Machine-learning estimates, not calculations

formula	method	remark	W_sep [J m-2]
niobium ditelluride (20-1)/Bi4Se3(0001) junction	surrogate r2SCAN+rVV10	-	0.39
Pt3Te4(0001)/titanium digermanide (010) junction	surrogate r2SCAN+rVV10	-	0.81
Cmcm ScSi(010) on Fm-3m HgPo(100)	surrogate r2SCAN+rVV10	-	1.66
iron(110)/Sr3As4(010) junction	surrogate r2SCAN+rVV10	this method failed a lab check: work of separation	1.55
Pm-3n V3Ge(100) on I41/amd MoB(001)	surrogate r2SCAN+rVV10	-	3.96
sodium(110)/sodium fluoride (110) (rock salt structure) stack	surrogate r2SCAN+rVV10	this method failed a lab check: a work of adhesion's change between two substrates	0.42
VRh3(100)/K2HgO2(001) junction	surrogate r2SCAN+rVV10	this method failed a lab check: work of separation	0.64
P63/mmc TaS2(0001) on Pbcn AlTaO4(010)	surrogate r2SCAN+rVV10	this method failed a lab check: work of separation	0.29